Compound	Symmetry	System	Theory	Remark	Result
BaLa2CoS5	I4/mcm	(100) surface	ML-r2SCAN	-	specific surface energy 0.71 J/m^2
Sr2Dy3Co4WO15	P21	-	ML-r²SCAN+U	without LO-TO splitting	highest Γ-point phonon frequency 752 cm^-1
SiAlMgOx glass (Si:Al:Mg = 39:34:27)	-	-	ML-r2SCAN	a learned potential made the glass	ε_s 6.85
amorphous SiO2/HfO2 interface modified by an oxide layer of 75 at.% B and 25 at.% Na on a cation basis	-	-	ML-r2SCAN	a learned potential made the glass; this method failed a lab check; the HfO2 is largely crystalline	ΔVt -0.791 V
Fe(110) on Ni2Si(100) (Co2Si structure)	-	-	ML-r²SCAN+rVV10	this method failed a lab check	work of separation 4.14 J/m^2
CaCuF4	P21/c	(001) surface plane, from the bulk band edges	ML-HSE06	-	ionisation energy 8.50 eV
In0.5625Ga0.4375As0.5625P0.4375–In0.5Al0.5As0.3125P0.6875 heterointerface, pseudomorphic on InP(001)	-	-	ML-HSE06+SOC	this method failed a lab check	ΔE_c (In0.5Al0.5As0.3125P0.6875 relative to In0.5625Ga0.4375As0.5625P0.4375) 0.55 eV
tetragonal CrO2(110)/cubic CuI(110)	-	-	ML-r²SCAN+rVV10 with HSE06 band edges	this method failed a lab check	electron barrier height 2.26 eV
Gd2Ni7	R-3m	-	ML-r2SCAN	-	plasma energy ħω_p 2.73 eV
Si-La-Al-O-N glass (cation ratio Si:La:Al = 71:17:12, N/(N+O) = 0.41)	-	-	ML-r²SCAN+rVV10	a learned potential made the glass	material density 3.58 g/cm³
NdNi10Si2	P4/nmm	-	ML-r2SCAN	-	plasma energy ħω_p 2.63 eV
Ti2AlC on an AlGaAs2(110) substrate	-	-	ML-r2SCAN	-	specific interface energy γ_i 0.25 J/m^2
Al2(CN2)3	R-3c	Mg replacing Al (Mg_{Al})	ML-r²SCAN with HSE06 band edges	further charges may be stable	acceptor ionization energy (0/−) 1.03 eV
RhNi7Si8	P-1	(-111) surface plane	an ML model of the study of adsorption in HSE06+D4 (starting from r²SCAN's structures)	-	O adsorption energy (HSE06+D4) -1.30 eV
BaMg2Sc5AlTe12	P31m	-	ML-GW (G0W0@r²SCAN)	-	predicted band-gap energy 1.74 eV
Mn3Pt2S8	C2/m	-	ML-r2SCAN	-	bulk modulus B 53 GPa
Cu2Mg3O5	C2/m	-	ML-r²SCAN+U	-	m_h* 2.55 m0
ZnSc2Se4	Fd-3m	Zn on Se's site	ML-DD-RSH-CAM	further charges may be stable	E(+/0) - E_VBM 1.44 eV
Ag2TeSe2	C2/m	(010) surface plane	ML-r²SCAN+rVV10	-	specific surface energy 0.37 J/m^2
TiVN2	P2/c	-	ML-PBEsol	-	G 192 GPa
Ba2CaGeO6	Fm-3m	(110) surface plane	ML-r2SCAN	-	WF 5.32 eV
LaNbBaOx glass (La:Nb:Ba = 46:46:8)	-	-	ML-r2SCAN	a learned potential made the glass	ε_s 21.1
aluminum lanthanum yttrium oxide glass (Al0.89La0.06Y0.05O1.5)	-	-	ML-r²SCAN+rVV10	a learned potential made the glass	material density 3.55 g/cm³
Al-La-O-N glass (cation ratio Al:La = 67:33, N/(N+O) = 0.3)	-	-	ML-r2SCAN	a learned potential made the glass	form. energy -2.67 eV atom⁻¹